Estimated by a model fitted to DFT

4H-SiC, S on the Si site beside P at a Si site
functional: estimated HSE06
remark: shallow levels aren't counted
transition level above valence band (+2/+1): 1.59 eV

m-HfO2, substitutional Nb on the Hf sublattice beside F in place of one O atom
functional: ML-HSE06
remark: shallow levels aren't counted
transition level above valence band (+1/0): 4.12 eV